These calculated values have been blurred a little, so none is exact.

Estimated shift of the electron barrier for tin replacing silicon at site 1 (surrounded by 1 Ge and 3 Si) in atomic layer 4 of sample 4 of an amorphous Ti0.33(Si,Ge)0.67 contact on Si0.5Ge0.5 (approximate HSE06 with spin–orbit coupling): 0.13 eV.
The value we adopt for the approximate DFT-HSE06 segregation energy (from the interior of Si) of the Si0.5Ge0.5/Si(111) heterojunction with Se on an interfacial Ge or Si site (1.95×10¹⁴ per cm²) (remark: the alloy is an ordered stand-in) is about 0.00 eV.
The approximate r2SCAN+rVV10 with HSE06 band edges result for the hole barrier from the lower sheet into the upper of the 2D heterostructure WTeS/HfSeS (remark: this method failed a lab check: barrier for holes) is about -0.03 eV.
The approximate r2SCAN+rVV10 prediction for the work of separation of Ccce AuSn4(001) on C2/m Sr2Ru3O10(100) is about 1.82 J/m².
The approximate DFT-r2SCAN result for the binding energy (positive if they attract) (Se_P(+1) + v_P(-1) → Se_P–v_P(0)) of Se on P's site next to a vacancy of P in zinc-blende InP (F-43m) (remark: the host may rearrange around Se_P–v_P(0)) is about 0.7 eV.
Note on the Si0.5Ge0.5/Si(001) heterojunction with Be on an interfacial Ge or Si site (0.84×10¹⁴ per cm²) (remark: the alloy is an ordered stand-in): segregation energy (from the interior of Si0.5Ge0.5) with approximate DFT-r2SCAN is about 0.2 eV.
As for copper containing dissolved gallium at 550 kelvin, the segregation energy at the deepest site with approximate DFT-r2SCAN comes out at about -0.5 eV.
